A fitted model's guesses (not first-principles results)

crystal	symmetry	system	theory	remark	result
P-6m2 MoP(0001) on Cm ScAl3N4(010) [wurtzite (11-20)]	-	-	ML-r2SCAN+rVV10 with HSE06 band edges	this method failed a lab check	n-type SBH 2.16 eV
NiCoSc4Lu	P4/nmm, no. 129	-	ML-DFT-r2SCAN	-	bulk modulus K 70 GPa
SnAl3Br7	P3m1, no. 156	-	ML-r2SCAN+rVV10	-	mh 2.27 m_0
Ga2Cd3ZnLi2Te8	I-42m, no. 121	-	ML-DFT-r2SCAN	-	mh 0.65 m_0
RbTe2AsHSe	R3m, no. 160	-	ML-r2SCAN+rVV10	-	mh 0.51 m_0
crystalline Ir3Cu on amorphous Al2O3	-	-	ML-DFT-r2SCAN	a learned potential made the glass; this method failed a lab check	effective work function (EWF) 5.22 eV
AlAs/Al0.8125In0.1875As heterojunction, (001) orientation, at the in-plane lattice constant of GaAs	-	-	ML-HSE06 + SOC	this method failed a lab check	VBM of the first layer relative to the second layer -0.19 eV
Sr4P3Pd2PtS2(011) surface	Ima2, no. 46	-	ML-DFT-r2SCAN	-	surface energy per unit area 0.83 J/m2
Co2CrMnRb2F12	C2/m, no. 12	at T = 300 K	ML-r2SCAN+U	-	lattice thermal conductivity κ_pure of isotopically pure material 1.20 W m-1 K-1
CoAl(110) in contact with ZnAl2O4(001) (spinel type)	-	-	ML-r2SCAN+rVV10	this method failed a lab check	work of separation (WoS) 0.99 J/m2
Zr2HfC3	C2/m, no. 12	-	ML-DFT-r2SCAN	-	plasma frequency 3.43 eV
MnCa2CO5(001) surface	Pnma, no. 62	-	ML-r2SCAN+U	-	surface energy per unit area 0.92 J/m2